Output of a DFT surrogate for materials that may not exist (not simulated directly)

With ML-HSE06 hybrid DFT, we obtain for GaMoN3 (P41) a predicted E_gap of 2.1 eV. With ML-GW (G0W0 from r2SCAN), we obtain for BaAg2SiS4 (I222, #23) a predicted E_gap of 2.2 eV. Calculations on Na9Ag3BiNb3O16 (R3m) with ML-HSE06 hybrid DFT yield a predicted E_gap of 1.8 eV. With ML-GW (G0W0 from r2SCAN), we obtain for Ge4(CN2)N2 (Pnma) a predicted E_gap of 3.7 eV. With ML-HSE06 hybrid DFT, we obtain for GdPa2O6 (gadolinium protactinium oxide) (Immm, #71) a predicted E_gap of 0.0 eV. With ML-HSE06 hybrid DFT, we obtain for Mn(ScCl4)Cl (C2/c, #15) a predicted E_gap of 4.3 eV. With ML-HSE06 hybrid DFT, we obtain for TlCa3Fe2O8 (I4/m) a predicted E_gap of 0.0 eV. With ML-HSE06 hybrid DFT, we obtain for BiAuBr6 (bismuth gold bromide) (P-1, #2) a predicted E_gap of 2.0 eV. Calculations on BaLa2In2O7 (barium lanthanum indium oxide) (R-3m, #166) with ML-HSE06 hybrid DFT yield a predicted E_gap of 3.9 eV. With ML-HSE06 hybrid DFT, we obtain for CsRb3Ta4P8O32 (P-3, #147) a predicted E_gap of 5.2 eV. With ML-PBE0, we obtain for Rb2AcF5 (Cmcm) a predicted E_gap of 8.3 eV. Calculations on Y2Sn3Ni4Si (yttrium tin nickel silicide) (P-4m2, #115) with ML-HSE06 hybrid DFT yield a predicted E_gap of 0.0 eV.